ML-r2SCAN gives tetragonal Ca$_{2}$Ir$_{3}$Zn$_{4}$Ge in P$\bar{4}$m2 an ε″ (interband, 0.5 eV) of 55.

ML-r2SCAN gives Ba3Ag2Si4 in C2/m an ε″ (interband, 0.5 eV) of 24.8.

ML-r2SCAN gives trigonal Sn$_{4}$I$_{2}$Br in P$\bar{3}$ an ε″ (interband, 0.5 eV) of 4.21.

ML-r2SCAN predicts that monoclinic Zr$_{3}$Ru$_{2}$Si$_{4}$ in C2/m has an ε″ (interband, 0.5 eV) of 58.

ML-r2SCAN predicts that tetragonal ScGa$_{2}$Ge in P4/mmm has an ε″ (interband, 0.5 eV) of 81.

ML-r2SCAN predicts that Sc6GeAs3Te2 in P63/mmc has an ε″ (interband, 0.5 eV) of 6.2.

ML-r2SCAN predicts that orthorhombic Sc$_{2}$In$_{3}$Ni in Pmm2 has an ε″ (interband, 0.5 eV) of 43.1.

ML-r2SCAN predicts that orthorhombic LaAu$_{2}$Ga in Pmmn has an ε″ (interband, 0.5 eV) of 73.

ML-r2SCAN predicts that tetragonal LaPd$_{9}$Ga$_{2}$ in P4/mmm has an ε″ (interband, 0.5 eV) of 61.

ML-r2SCAN predicts that rhombohedral Sc$_{2}$AgHf$_{16}$ in R3m has an ε″ (interband, 0.5 eV) of 75.

ML-r2SCAN gives YZr2Cu4 in I4/mmm an ε″ (interband, 0.5 eV) of 57.

ML-r2SCAN predicts that trigonal BaLaGa$_{2}$Sn$_{2}$ in P$\bar{3}$m1 has an ε″ (interband, 0.5 eV) of 7.7.

ML-r2SCAN predicts that monoclinic Pt$_{2}$Sn$_{2}$N in P2$_{1}$/m has an ε″ (interband, 0.5 eV) of 46.

ML-r2SCAN predicts that tetragonal Sr$_{2}$Ir$_{2}$GaSn in P4mm has an ε″ (interband, 0.5 eV) of 6.1.

ML-r2SCAN predicts that trigonal Ca$_{2}$RuZn$_{6}$ in P$\bar{3}$m1 has an ε″ (interband, 0.5 eV) of 79.

ML-r2SCAN gives orthorhombic La$_{4}$MgAg$_{3}$ in Pmmm an ε″ (interband, 0.5 eV) of 59.

ML-r2SCAN predicts that hexagonal Ti$_{4}$AlSnN$_{2}$ in P$\bar{6}$m2 has an ε″ (interband, 0.5 eV) of 48.

ML-r2SCAN gives orthorhombic Ti$_{3}$Cr$_{2}$Pd in Cmm2 an ε″ (interband, 0.5 eV) of 74.

ML-r2SCAN gives Ca2Rh3Zn in R-3m an ε″ (interband, 0.5 eV) of 66.

ML-r2SCAN gives Mg2Ni3Rh in P63/mmc an ε″ (interband, 0.5 eV) of 83.

ML-r2SCAN gives Zr3Ni3Ga2 in P63/mcm an ε″ (interband, 0.5 eV) of 57.

ML-r2SCAN gives monoclinic HfZnSi$_{2}$Ir$_{7}$ in C2/m an ε″ (interband, 0.5 eV) of 67.

ML-r2SCAN gives trigonal Ta$_{6}$NbGa$_{2}$ in P$\bar{3}$m1 an ε″ (interband, 0.5 eV) of 88.

ML-r2SCAN gives tetragonal Y$_{5}$AgIn$_{2}$ in I4/mcm an ε″ (interband, 0.5 eV) of 70.

ML-r2SCAN predicts that orthorhombic IrGe$_{2}$ in Cmce has an ε″ (interband, 0.5 eV) of 42.7.

ML-r2SCAN gives orthorhombic HfTa$_{2}$Ru$_{5}$B$_{2}$ in Cmmm an ε″ (interband, 0.5 eV) of 7.1.

ML-r2SCAN predicts that tetragonal Al$_{10}$Ga$_{16}$AgGe in I$\bar{4}$ has an ε″ (interband, 0.5 eV) of 194.

ML-r2SCAN predicts that Mg2NbZn9NiRhAu6 in I-4m2 has an ε″ (interband, 0.5 eV) of 81.

ML-r2SCAN+rVV10 gives orthorhombic BaAg$_{2}$AlSe$_{4}$ in I222 an ε″ (interband, 0.5 eV) of 12.2.

ML-r2SCAN gives orthorhombic ScNiZn in Fmmm an ε″ (interband, 0.5 eV) of 75.

ML-r2SCAN gives rhombohedral SrPd$_{2}$Ge in R$\bar{3}$m an ε″ (interband, 0.5 eV) of 6.5.

ML-r2SCAN gives monoclinic CuSb$_{4}$IrS$_{2}$ in P2$_{1}$/c an ε″ (interband, 0.5 eV) of 15.0.